Properties predicted by machine learning for known or invented materials.

ML-HSE06+SOC predicts that AlAs/MgSe0.9375S0.0625, (001) orientation, at the in-plane lattice constant of GaAs0.625P0.375 (remark: this method failed a lab check) has an electron barrier from the first layer into the second of 0.1 eV. ML-HSE06+SOC gives GaAs/In0.375Al0.625P0.4375Sb0.5625, (001) orientation, at the in-plane lattice constant of In0.25Ga0.75As (remark: this method failed a lab check) an electron barrier from the first layer into the second of 0.3 eV. ML-HSE06+SOC predicts that Al0.4375Ga0.5625As0.375P0.625/Ga0.25Al0.75As, (001) orientation, at the in-plane lattice constant of GaAs (remark: this method failed a lab check) has an electron barrier from the first layer into the second of 0.1 eV. ML-HSE06+SOC predicts that AlAs0.6875P0.3125/Si0.375Ge0.625 on In0.4375Ga0.5625P(001) (remark: this method failed a lab check) has an electron barrier from the first layer into the second of 0.1 eV. ML-HSE06+SOC gives CdS0.375Se0.5625Te0.0625/MgSe, (001) orientation, at the in-plane lattice constant of MgTe (remark: this method failed a lab check) an electron barrier from the first layer into the second of 1.2 eV. ML-HSE06+SOC gives Al0.625In0.375N/ZnO, (0001) orientation, at the in-plane lattice constant of GaN (remark: this method failed a lab check) an electron barrier from the first layer into the second of 0.0 eV. ML-HSE06+SOC gives GaSb/Ga0.5Al0.5As, (001) orientation, at the in-plane lattice constant of GaAs (remark: this method failed a lab check) an electron barrier from the first layer into the second of 0.2 eV. ML-HSE06+SOC predicts that In0.3125Ga0.6875As0.25Sb0.75/InSb, (001) orientation, at the in-plane lattice constant of GaAs (remark: this method failed a lab check) has an electron barrier from the first layer into the second of -0.3 eV. ML-HSE06+SOC predicts that Ga0.0625In0.9375As/Hg0.4375Zn0.1875Mg0.375Se, (001) orientation, at the in-plane lattice constant of GaSb (remark: this method failed a lab check) has an electron barrier from the first layer into the second of 0.3 eV. ML-HSE06+SOC gives InAs0.75P0.25/ZnTe on In0.5Al0.5As(001) (remark: this method failed a lab check) an electron barrier from the first layer into the second of 1.4 eV. ML-HSE06+SOC predicts that Ge0.03125Si0.96875/Al0.5Ga0.5As0.0625Sb0.9375, (001) orientation, at the in-plane lattice constant of GaSb (remark: this method failed a lab check) has an electron barrier from the first layer into the second of 1.3 eV. ML-HSE06+SOC gives Al0.4375Ga0.5625As0.4375P0.5625/Al0.25Ga0.75P on GaP(001) (remark: this method failed a lab check) an electron barrier from the first layer into the second of 0.1 eV.